# Learned estimates of DFT results for real and hypothetical materials (not simulated directly)

Hf3FeCo8Cu3 (C2/m) / ML-r2SCAN meta-GGA / K<sub>0</sub>: 173 GPa
HfTeS bilayer / ML-r²SCAN+rVV10 (remark: this method failed a lab check) / work of adhesion (W<sub>ad</sub>): 0.278 J m-2
Rb<sub>2</sub>Li<sub>2</sub>SeS (No. 38) / ML-r²SCAN+rVV10 / hole effective mass m<sub>p</sub>*: 1.42 m_0
ZnRuS<sub>4</sub> (No. 13), at 300 kelvin / ML-r2SCAN meta-GGA / isotopically pure lattice thermal conductivity: 4.8 W/m·K
CsMg<sub>4</sub>In<sub>2</sub>AgSe<sub>8</sub> (No. 5) / ML-r2SCAN meta-GGA / static k value: 8.5
Hg<sub>2</sub>Cd<sub>3</sub>SeS<sub>4</sub> (No. 119), interstitial cadmium (Cd<sub>i</sub>) diffusion, ion charge: 2, path: the easiest / ML-r²SCAN+rVV10 on a learned potential's paths / E<sub>mig</sub>: 0.36 eV
Si (110) covered by Nb<sub>3</sub>Os, with interfacial F / ML-r²SCAN with HSE06 band edges (remark: this method failed a lab check) / electron barrier height: 0.40 eV
Cu4V3Mn4YGe8 (P3m1, #156), (10-10)-oriented surface / ML-DFT (PBEsol) / E<sub>vac</sub> − E<sub>F</sub>: 4.50 eV
amorphous Hf72Al22Ti6 oxide / ML-r²SCAN+rVV10 (remark: a learned potential made the glass) / mass density: 8.12 g cm⁻³
GdBeSb<sub>15</sub>Se<sub>8</sub>O<sub>41</sub> (No. 206) / ML-r2SCAN meta-GGA / predicted VBM–CBM gap: 2.55 eV
Cd2InPS2 (P63mc), (10-10) surface / ML-r2SCAN meta-GGA / valence band maximum below the vacuum level: 5.77 eV
amorphous Ge<sub>0.88</sub>Mg<sub>0.12</sub>O<sub>1.344</sub>N<sub>0.357</sub> / ML-HSE06 hybrid DFT (remark: a learned potential made the glass) / predicted E<sub>gap</sub> (incl. tail states): 3.62 eV